Surrogate-model predictions

Si (Fd-3m), interstitially diffusing Zr, q = +1, diamond-cubic
functional: ML-predicted r2SCAN
diffusion barrier: 2.36 eV